Surrogate-model predictions.

ML-r2SCAN meta-GGA run on Cs3TlGa3AgTe8 (P-1) finished: electron band mass = 0.80 mₑ
ML-r2SCAN meta-GGA run on CsKNiO₂ (Cmce, orthorhombic) finished: electron band mass = 12.6 mₑ